ML estimates for possibly hypothetical materials (not simulated directly).

[ML-r²SCAN+rVV10] Pnma ScAlO3(001) grown on Fd-3m Gd2Sn2O7(110) (remark: this method failed a lab check): ideal work of separation (W_sep) = 1.2 J m-2